CaAcAsH2 (Pnnm, orthorhombic) | ML-DFT-r2SCAN | estimated band gap 0.96 eV